La(CN2)Cl (P21/m), at 300 K by ML-r2SCAN meta-GGA => isotopically pure lattice thermal conductivity 4 W/(m K)
Ti(0001)/ZrN(110) (rock salt structure) interface by ML-r2SCAN+rVV10 (remark: this method failed a lab check) => work of separation 4.4 J/m²
AgPdH₂ (#123) by ML-r2SCAN meta-GGA => predicted band gap 0.0 eV
In₀.₅₆₂₅Ga₀.₄₃₇₅Sb/In₀.₁₈₇₅Al₀.₈₁₂₅Sb interface on a (001) In₀.₉₃₇₅Al₀.₀₆₂₅As substrate by ML-HSE06 with spin–orbit coupling (remark: this method failed a lab check) => electron barrier from the first layer into the second 0.5 eV
Ca₂Zn₂Sn₂GeN₅ (#2), point defect Fᵢ by an ML model of the study of a defect (r2SCAN, against HSE06's band edges, with one trapped carrier's self-interaction removed) (remark: further charges may be stable) => defect's formation energy in mid-gap, under the growth that favours it 1.5 eV
Pd4PbAu3 (R3) by ML-DFT (PBEsol) => shear modulus 32 GPa
Pd₆S(100) slab (#123) by ML-r2SCAN+rVV10 => work function 5.0 eV
AgBSeS(010) slab (#9) by ML-r2SCAN+rVV10 => surface energy 0.4 J/m²
β-Al₁.₅Ga₀.₅O₃/β-AlGaO₃ interface on a (010) β-Al₀.₂₅Ga₁.₇₅O₃ substrate by an ML model of a dielectric-dependent hybrid with spin–orbit coupling (remark: this method failed a lab check) => hole barrier from the first layer into the second -0.1 eV
ErPt₂/β-Ga₂O₃(100) interface by ML-r2SCAN meta-GGA => interface energy -1.7 J/m²
RbSrAs (#216) by ML-HSE06 hybrid DFT => predicted band gap 1.7 eV
a-Ge₃₅Si₂₂As₃₁S₁₂ by ML-r2SCAN+D3 (remark: a learned potential made the glass) => formation energy -0.1 eV/atom
LiNi₂Cu₂ (#38) by ML-r2SCAN meta-GGA => resistivity at 300 K 6 μΩ cm
C₉H₇N₅ (#2) by ML-r2SCAN and r2SCAN+rVV10 => static dielectric constant 3.8
Mo(110) with a Bi(011̄2) overlayer by ML-r2SCAN+rVV10 (remark: this method failed a lab check) => work of separation 2.1 J/m²
BaSi₂O₅(100)/Ca₃WO₆(010) by ML-r2SCAN+rVV10 with HSE06 band edges => valence offset (film less substrate) -0.5 eV